A fitted model's guesses:

* C7H5AlCl2O2 [P-1], (10-1) surface, from the bulk band edges: ML-DFT-HSE06 ionisation energy 7.0 eV
* ZnSrAsF(1 1 1) slab [P4/nmm], from the bulk band edges: ML-DFT-r2SCAN ionisation energy 3.7 eV
* MnMgLa2O6(0 1 0) slab [P2_1/c], from the bulk band edges: ML-r2SCAN+U ionisation energy 6.5 eV
* Ca3SbN(10-10) slab [P6_3/mmc], from the bulk band edges: ML-r2SCAN+rVV10 ionisation energy 3.6 eV
* Na5BiO5 [C2/m], (20-1) surface, from the bulk band edges: ML-DFT-HSE06 ionisation energy 5.0 eV
* BaGaUO5 [C2/c], (100) surface, from the bulk band edges: ML-r2SCAN+U ionisation energy 4.7 eV
* Al3CuLa4O12(2 -1 2) slab [P-1], from the bulk band edges: ML-DFT-r2SCAN ionisation energy 6.4 eV
* MoBaOF4(0 0 1) slab [Pbcm], from the bulk band edges: ML-r2SCAN+U ionisation energy 5.7 eV
* LaP2(1 0 -2) slab [P2_1/c], from the bulk band edges: ML-DFT-HSE06 ionisation energy 4.0 eV
* TiSnSr2O6(1 0 0) slab [Fm-3m], from the bulk band edges: ML-r2SCAN+U ionisation energy 5.4 eV
* TmK3Si2O7(11-20) slab [P6_3/mcm], from the bulk band edges: ML-DFT-r2SCAN (remark: 4f levels left out) ionisation energy 4.4 eV
* CaCuO3(10-11) slab [R-3], from the bulk band edges: ML-DFT-HSE06 ionisation energy 6.3 eV
* PtS(1 2 1) slab [P4_2/m], from the bulk band edges: ML-r2SCAN+rVV10 ionisation energy 5.8 eV
* SiSnSe4 [Cmcm], (001) surface, from the bulk band edges: ML-DFT-HSE06 ionisation energy 6.0 eV
* MnSeO4 [P21/m], (001) surface, from the bulk band edges: ML-DFT-r2SCAN ionisation energy 6.9 eV
* RbLaPo2 [R-3m], (01-12) surface, from the bulk band edges: ML-DFT-r2SCAN ionisation energy 4.6 eV